Output of a DFT surrogate for possibly hypothetical materials:

crystal	space group	functional	valence spin splitting coefficient α [eV Å]
Sr2InPaN4 (strontium indium protactinium nitride)	P2/m	ML-r2SCAN+SOC	0.000
KCs2AlF6 (potassium cesium aluminum fluoride)	P21/m	ML-r2SCAN+SOC	0.000
CsKSrCaN18	C2/c	ML-r2SCAN+SOC	0.000
Y4AlGeO8N	P21/c	ML-r2SCAN+SOC	0.000